Estimates from a network trained on simulations for materials that may not exist

monoclinic Ba1 Hg2 Sn2 (131) surface (C2/m, #12) by ML-RPBE => adsorption energy of H by RPBE 0.2 eV
HoBi2O4I (P1) by ML-HSE06 => electronic permittivity 5.5
hexagonal Pt (P6₃/mmc, #194), dilute limit of Mo doping by ML-r2SCAN => heat of solution from its element -1.7 eV
monoclinic Ag1 Fe3 N3 Ni1 Zr1 (C2/m, #12) by ML-rev-vdW-DF2 => formation energy -0.5 eV/atom
monoclinic Ag4 Mg1 Sn1 (C2/m, #12) by ML-r2SCAN, quasi-harmonic to first order => mean linear thermal expansion at 300 K by r2SCAN 22 10⁻⁶/K
orthorhombic Cd1 Hg1 S2 (Pmc2₁, #26) by ML-r2SCAN => static dielectric constant 14
a-In₁₅Ag₁₄Ge₂₉Se₄₂ (at.%) by ML-r2SCAN+rVV10 (remark: a learned potential made the glass) => density 5.8 g/cm³
monoclinic Fe2 Ge1 Sn1 (001) surface (P2₁, #4) by ML-r2SCAN => adsorption energy of O by r2SCAN 0.3 eV